Neural-network predictions for materials that may not exist (not first-principles results)

According to ML-r2SCAN+U, Fe₃Ni₃O₄F₁₂ in C2/c, no. 15 has a T_ord (mean field) of 445 K.